ML estimates for possibly hypothetical materials:

## Cr3Hf/a-HfO2, interfacial oxygen 4.5 nm⁻²
ML-r2SCAN results
remark: a learned potential made the glass; this method failed a lab check
effective work function: 3.9 eV

## crystalline Ta3BiC4/a-Al2O3
ML-r2SCAN results
remark: a learned potential made the glass; this method failed a lab check
effective work function: 4.1 eV

## crystalline Ru3PtC4 on amorphous Al2O3
ML-r2SCAN results
remark: a learned potential made the glass; this method failed a lab check
effective work function: 4.6 eV

## crystalline Mo3Pt on amorphous SiO2
ML-r2SCAN results
remark: a learned potential made the glass; this method failed a lab check
effective work function: 4.4 eV

## AgZn/a-SiO2
ML-r2SCAN results
remark: a learned potential made the glass; this method failed a lab check
effective work function: 4.0 eV

## W3Re on amorphous HfO2
ML-r2SCAN results
remark: a learned potential made the glass; this method failed a lab check
effective work function: 3.9 eV

## crystalline Tc3Pt/a-HfO2
ML-r2SCAN results
remark: a learned potential made the glass; this method failed a lab check
effective work function: 4.4 eV

## largely disordered Sc/a-Al2O3
ML-r2SCAN results
remark: a learned potential made the glass; this method failed a lab check
effective work function: 3.3 eV